A fitted model's guesses for real and hypothetical materials (not calculations)

At the ML-r²SCAN+rVV10 with HSE06 band edges level, orthorhombic SrSn(111) on a cubic ZnS(110) substrate (remark: this method failed a lab check) shows an electron injection barrier of 1.2 eV.
At the ML-r²SCAN+rVV10 with HSE06 band edges level, Fm-3m Pd(100) on Cmc21 Bi2GeO5(100) (remark: this method failed a lab check) shows an electron injection barrier of 1.0 eV.
At the ML-r²SCAN+rVV10 with HSE06 band edges level, hexagonal Hf(10-10) on an antifluorite K2Te(110) substrate (remark: this method failed a lab check) shows an electron injection barrier of 0.3 eV.
According to ML-r²SCAN+rVV10 with HSE06 band edges, C2/m TaSb2(10-1) on Pnnm CaCl2(010) (remark: this method failed a lab check) has an electron injection barrier of 3.6 eV.